Estimates, from a fitted model

Columns: ML-estimated mean atomic volume [Å³]; ML-estimated Debye temperature θ_D [K]; ML-estimated elastic modulus [gigapascals]; ML-estimated heat conductivity [W/m·K]; ML-estimated bulk modulus [GPa]
Ba0.1Sr1.9SnS4 | 26.7 240 48.6 1.06 38
Ba2MgS6 | 24.7 270 58 1.35 47
CdLi6Br8 | 22.9 210 30.8 0.72 22
InNa3Ge5H2O14 | 12.81 380 71 2.29 57
CuCrRbP2O8 | 13.07 400 91 2.55 59
CoFeRh2O6 | 10.38 430 175 6.3 200
Pd0.05Ir0.95 | 14.17 400 476 110 340
KCa2Si2TiO8F (#1) | 13.14 530 123 1.72 90
FeH6C6S2N2Br2 | 14.23 220 17.8 2.13 13
HgTaBaP2O9 | 15.13 330 92 1.56 57
B6Co3Ni20 | 9.59 460 239 26.0 230
Eu2CO2Cl2 | 19.85 230 51 1.83 43
BiPZn4O8 | 12.63 350 92 1.49 90
ZnBa2Na2I3O2 | 27.8 160 34.6 0.71 27
YTi2In4 | 21.6 280 117 9.7 80
Ca5Ge2Sb2 | 28.3 280 69 1.15 45
Sr0.2Hg1.8GeO4 | 14.69 210 59 1.53 90
Hf2.4Zr0.6Cd3AgF20 | 14.67 280 61 1.30 50
Rb11Si6PAuBr3F2 | 33.3 170 25.5 0.52 19
V3Sr3ClO10 (#19) | 15.49 360 73 1.95 60
Hf2Li5I13 | 33.4 140 20.6 0.57 14
W2P2PbS12 | 24.3 200 33.4 1.32 21
IrLa2KO6 | 14.64 320 100 2.28 100
K2MoSe0.6Te0.4O6 (#14) | 16.28 270 42.5 1.12 30